Surrogate-model predictions

* R-3c LaCuO3(01-12) on P21/m HfSe3(001): estimated r2SCAN+rVV10 (remark: this method failed a lab check: work of separation) work of separation per unit area 0.66 J/m2
* cubic Rb$_{2}$S(110) deposited on cubic MgSe$_{2}$(110): estimated r2SCAN+rVV10 work of separation per unit area 0.66 J/m2
* cubic Co$_{2}$MnGa(110) deposited on hexagonal K$_{3}$As(10$\bar{1}$0): estimated r2SCAN+rVV10 (remark: this method failed a lab check: work of separation) work of separation per unit area 1.03 J/m2
* orthorhombic PtGe(001) deposited on orthorhombic InSbS$_{3}$(001): estimated r2SCAN+rVV10 (remark: this method failed a lab check: work of separation) work of separation per unit area 0.62 J/m2
* fcc Cu(110) deposited on hexagonal MnSb(10$\bar{1}$1): estimated r2SCAN+rVV10 work of separation per unit area 2.39 J/m2
* monoclinic Cu$_{2}$GeSe$_{3}$(010) deposited on orthorhombic BaSiN$_{2}$(010): estimated r2SCAN+rVV10 work of separation per unit area 0.65 J/m2
* cubic Laves phase YRh$_{2}$(100) deposited on tetragonal WSi$_{2}$(110): estimated r2SCAN+rVV10 work of separation per unit area 3.75 J/m2
* P63/mmc CrSb(10-10) on P-3m1 MgO2H2(0001): estimated r2SCAN+rVV10 (remark: this method failed a lab check: work of separation) work of separation per unit area 0.22 J/m2
* Os(0001)/B-terminated W$_{2}$B(001): estimated r2SCAN+rVV10 (remark: this method has passed no lab check, and failed one on pairs that react) interface separation energy 4.92 J/m2
* Pm-3n Mo3Ge(111) on Fm-3m Co2FeSi(111): estimated r2SCAN+rVV10 work of separation per unit area 6.11 J/m2
* cubic RuSe$_{2}$(100) deposited on 1:2 ordered perovskite Ba$_{3}$MgNb$_{2}$O$_{9}$(10$\bar{1}$2): estimated r2SCAN+rVV10 work of separation per unit area 0.8 J/m2
* H-phase Ti$_{2}$AlN(0001) deposited on rhombohedral RbLuO$_{2}$(10$\bar{1}$4): estimated r2SCAN+rVV10 (remark: this method failed a lab check: work of separation) work of separation per unit area 0.95 J/m2
* hexagonal Y$_{5}$Ge$_{3}$(10$\bar{1}$0) deposited on B2 LiTl(100): estimated r2SCAN+rVV10 work of separation per unit area 1.89 J/m2
* rhombohedral Al$_{2}$O$_{3}$(0001) deposited on rhombohedral Ba$_{2}$PCl(0001): estimated r2SCAN+rVV10 work of separation per unit area 0.73 J/m2
* monoclinic TaSb$_{2}$(001) deposited on orthorhombic CuSe$_{2}$(001): estimated r2SCAN+rVV10 work of separation per unit area 2.76 J/m2
* hexagonal Hf$_{5}$Ge$_{3}$(10$\bar{1}$1) deposited on hexagonal PbI$_{2}$(0001) [4H polytype]: estimated r2SCAN+rVV10 (remark: this method failed a lab check: work of separation) work of separation per unit area 1.05 J/m2